# Surrogate-model predictions for known or invented materials (not first-principles results)

formula, method, interface energy [J/m²]
CuAl on In2AsP(001), ML-DFT-r2SCAN, 0.9
V3Pd/aluminum phosphide (110) Schottky junction, ML-DFT-r2SCAN, 0.7
Hf5Ga3/silicon(110) Schottky junction, ML-DFT-r2SCAN, 0.2
TaV2 on InAlP2(001), ML-DFT-r2SCAN, -0.2
dicobalt silicide/AlGaN2(0001) Schottky junction, ML-DFT-r2SCAN, 2.2
GdSi2 on 6H-SiC(0001), ML-DFT-r2SCAN, 1.5
Ti5Si3 on O-terminated diamond(111), ML-DFT-r2SCAN, -5.6
ScRe2/aluminum arsenide (001) Schottky junction, ML-DFT-r2SCAN, 0.6
HfC on CdSe(10-10), ML-DFT-r2SCAN, 0.4
Ti3Pd5/zinc sulfide (001) Schottky junction, ML-DFT-r2SCAN, 0.3
nickel monoboride/4H-SiC(0001) Schottky junction, ML-DFT-r2SCAN, 1.5
La3Sn7/β-Ga2O3(100) Schottky junction, ML-DFT-r2SCAN, -1.8